Surrogate-model predictions

At the surrogate r2SCAN+rVV10 level, Ti₂AlN(0001) deposited on ScPd₃(110) shows an ideal work of separation (W_sep) of 4.53 J/m2.

At the surrogate r2SCAN+rVV10 level, Sn(100) deposited on YCuS₂(100) (remark: this method failed a lab check: work of separation) shows an ideal work of separation (W_sep) of 0.49 J/m2.

At the surrogate r2SCAN+rVV10 level, F-43m AlP(110) on Fd-3m ZnAl2O4(100) shows an ideal work of separation (W_sep) of 3.3 J/m2.

At the surrogate r2SCAN+rVV10 level, AgBr(100) deposited on SiC(100) (F4̄3m) shows an ideal work of separation (W_sep) of 2.11 J/m2.

At the surrogate r2SCAN+rVV10 level, AgAlS₂(101) deposited on SiSe₂(010) shows an ideal work of separation (W_sep) of 0.33 J/m2.

According to surrogate r2SCAN+rVV10, Zr₅Te₄(100) deposited on Be(0001) has an ideal work of separation (W_sep) of 0.72 J/m2.

According to surrogate r2SCAN+rVV10, PdAs₂(100) deposited on rhombohedral Ga₂O₃(0001) (remark: this method failed a lab check: work of separation) has an ideal work of separation (W_sep) of 0.73 J/m2.

At the surrogate r2SCAN+rVV10 level, V₃Si(111) deposited on PtSe₂(0001) shows an ideal work of separation (W_sep) of 2.72 J/m2.

At the surrogate r2SCAN+rVV10 level, Fm-3m Co(110) on R-3c Ga2O3(01-12) (remark: this method failed a lab check: work of separation) shows an ideal work of separation (W_sep) of 1.8 J/m2.

According to surrogate r2SCAN+rVV10, the rock salt-type KCl(110)/Au(001) interface (remark: this method failed a lab check: a work of adhesion's change between two substrates) has a separation work of 0.47 J/m2.

At the surrogate r2SCAN+rVV10 level, Ac(111) deposited on RuB₂(110) shows an ideal work of separation (W_sep) of 2.77 J/m2.

According to surrogate r2SCAN+rVV10, Cmcm CaAg(001) on I-42m Cu2HgSiTe4(001) (remark: this method failed a lab check: work of separation) has an ideal work of separation (W_sep) of 1.46 J/m2.

At the surrogate r2SCAN+rVV10 level, Pnnm InS(010) on F-43m CdTe(111)B shows an ideal work of separation (W_sep) of 0.42 J/m2.

According to surrogate r2SCAN+rVV10, KI(110) deposited on SrZnF₄(101) has an ideal work of separation (W_sep) of 0.54 J/m2.

According to surrogate r2SCAN+rVV10, the C49-type HfSi₂(111)/Ag(111) interface (remark: this method has passed no lab check, and failed one on pairs that react) has a separation work of 2 J/m2.

At the surrogate r2SCAN+rVV10 level, Pm-3m SrZrO3(110) on Cmme Pb2OClF(010) shows an ideal work of separation (W_sep) of 0.88 J/m2.